Output of a DFT surrogate for known or invented materials:

ML-r²SCAN run on Sr₂RuGe (space group Fm-3m, cubic) finished: first (lowest) plasmon energy = 10.1 eV
ML-r²SCAN run on Mn₂FeAl (space group P4mm, tetragonal) finished: minimum principal-axis bare plasma energy ħω_p,min = 2.76 eV
ML-r²SCAN run on Sr3ScTa3N8 (space group R-3m) finished: m_h* along c = 1.60 m_0
ML-r2SCAN+rVV10 run on ZnAl₂Te₂O₂ (space group C2, monoclinic), T = 300 K finished: lattice thermal conductivity at a grain size of 100 nm = 3.24 W m⁻¹ K⁻¹